Machine-learning estimates, not calculations

1. hcp Os(10-11)/hexagonal YCu5(10-10): ML-r2SCAN+rVV10 work of interfacial separation 4.2 J/m²
2. L12 NbIr3(111)/CaCu5-type ThIr5(0001): ML-r2SCAN+rVV10 work of interfacial separation 5.8 J/m²
3. Fm-3m PtSn2(110) on Pnma YScO3(001): ML-r2SCAN+rVV10 (remark: this method failed a lab check: work of separation) work of interfacial separation 0.9 J/m²
4. NaCl-type ThGe(100)/L12 VIr3(100): ML-r2SCAN+rVV10 work of interfacial separation 4 J/m²
5. Pt(111) on TiB(101) (FeB structure): ML-r2SCAN+rVV10 (remark: this method has passed no lab check, and failed one on pairs that react) work of separation (WoS) 4.5 J/m²
6. Fm-3m CoSi2(111) on Pm-3m HoMg(110): ML-r2SCAN+rVV10 work of interfacial separation 3.1 J/m²
7. B2 YAg(110)/cubic NiAl(111): ML-r2SCAN+rVV10 work of interfacial separation 3.2 J/m²
8. tetragonal WSi2(101)/WC-type MoP(0001): ML-r2SCAN+rVV10 work of interfacial separation 4.8 J/m²
9. Pnnm CuSe2(010) on R-3 ZnSnF6(01-12): ML-r2SCAN+rVV10 (remark: this method failed a lab check: work of separation) work of interfacial separation 0.3 J/m²
10. tetragonal NbAs(001)/CsCl-type NdCd(100): ML-r2SCAN+rVV10 work of interfacial separation 3.1 J/m²
11. hexagonal ZrB2(0001)/trigonal HfS2(0001): ML-r2SCAN+rVV10 (remark: this method failed a lab check: work of separation) work of interfacial separation 2.2 J/m²
12. Fm-3m Rh2P(110) on I-4 Ni3P(110): ML-r2SCAN+rVV10 work of interfacial separation 2.7 J/m²
13. hexagonal Re(0001)/cubic TaN(100): ML-r2SCAN+rVV10 work of interfacial separation 4 J/m²
14. monoclinic InGa3N4(010) [wurtzite (11-20)]/orthorhombic CoAsS(100): ML-r2SCAN+rVV10 work of interfacial separation 1.6 J/m²
15. Fm-3m TiC(100) on Fm-3m Co2MnSn(110): ML-r2SCAN+rVV10 work of interfacial separation 2.9 J/m²
16. Im-3m K(100) on I4/mcm Hf2Si(101): ML-r2SCAN+rVV10 work of interfacial separation 0.8 J/m²